Estimates, from a fitted model

For each compound: ML-estimated band gap [eV]; ML-estimated Debye temperature θ_D [kelvin]
Cu1.4Ag0.6ZnSnSe4, 0.98 228
Gd2ZnO4, 4.64 367
Er0.75Y0.25I3, 3.53 120
B6O11Sr2, 6.98 510
Mg0.8Zn0.2Te, 3.01 198
GaP0.75Sb0.25, 1.76 381
La2Sc0.95Ho0.05NbO7, 3.82 453
K1.9Na0.1CdSe2O6 (space group R-3m), 4.79 291
Bi1.8Sb0.2S3, 1.26 190
Co3P2O7.9S0.1 (space group P21/c), 4.00 468
FeAgOS, 1.11 238
TlCd4As1.7Br4.3, 2.21 146
RbDy2Cu3S5, 2.13 274
Tl2Ag2SnS4, 1.89 153
Zn1.4Mn0.6TeBr2O3, 3.39 209
Sr8.007Si0.1Ge1.943Bi7.949Se24, 0.73 190